Estimates, from a fitted model

# ML-estimated highest phonon frequency [cm⁻¹]; ML-estimated formation enthalpy [eV/atom]; ML-estimated total thermal conductivity [W m⁻¹ K⁻¹]; ML-estimated mean atomic volume [Å^3]
Zn₃Mn₃O₈, 665 -1.91 3.80 10.40
Rb₂MnSiAg₃H₁₁, 1815 -0.08 0.91 13.21
Bi₄Cr₃GdO₁₂, 717 -2.02 1.27 12.81
In₄CBr₆O, 822 -0.81 0.91 30.0
Li3Ca4SnN5, 657 -0.84 3.83 13.53
Hf0.2Zr0.8SiO4 [I41/amd], 1017 -3.53 10.6 10.95
GeIN, 918 -0.12 5.6 24.7
AlScC, 657 -0.61 34.8 13.80
Ni₂C, 740 0.07 26.5 9.23
ZnCs₂SiSe₄, 463 -1.15 0.69 33.3
CdEu₂I₂Cl₆, 279 -1.91 0.85 29.6
Re₃Al₉NO₂₃, 1108 -2.69 5.1 12.39
Mo₂Lu₃P₃S₁₄Se₂, 600 -1.01 1.72 22.8
CrMnO₂, 518 -2.01 6.5 10.89
TlVSi₂O₆, 1096 -2.65 3.18 12.86
LiCSN, 2142 -0.39 3.89 17.72
Sr3BiF9, 436 -3.59 1.04 15.11
Yb₂Sb₂Te₃Se₃, 196 -0.90 0.63 28.8
PrZr3ScGe3, 272 -0.88 9.6 21.2
Al₇Yb₄Sb₅, 311 -0.61 12.4 24.5
CeSb₁₂Ir₄, 221 -0.48 3.46 23.9
B₄In₃O₁₂Y, 1338 -2.58 4.69 10.79
VFeWO7, 1012 -2.09 2.44 14.24
EuTa₂Ba₃O₉, 794 -3.37 2.04 15.31
CoSe₁.₂S₀.₈, 364 -0.47 6.6 15.68
RuCaBa₂O₆, 759 -2.49 2.75 14.59
AgBC, 1443 0.24 17.4 11.18
Zn₆Dy₄Na₆S₁₅, 339 -1.57 1.59 21.7
N₂I₈SnCl₆, 883 -0.19 0.70 37.2
Ag5NdO4, 511 -1.06 1.15 15.75
Fe₃P₂S₈, 603 -0.49 2.80 19.62
GdSbO4, 755 -2.66 5.7 13.14